Surrogate-model predictions

With ML-estimated r2SCAN+rVV10, we obtain for SrAg$_5$(10$\bar{1}$0) (P6/mmm) on top of tantalum(100) (Im$\bar{3}$m) a work of separation of 2.93 J/m². Calculations on zirconium disilicide (021) (Cmcm) on top of germanium telluride (11$\bar{2}$0) (R3m) with ML-estimated r2SCAN+rVV10 (remark: this method failed a lab check: work of separation) yield a work of separation of 1 J/m². Calculations on Sb(0001) on NiSi2(111) (fluorite structure) with ML-estimated r2SCAN+rVV10 (remark: this method has passed no lab check, and failed one on pairs that react) yield a work of separation of 0.66 J/m². Calculations on P6/mmm YSi2(10-10) on P6/mmm ScB2(10-11) with ML-estimated r2SCAN+rVV10 yield a work of separation of 2.62 J/m².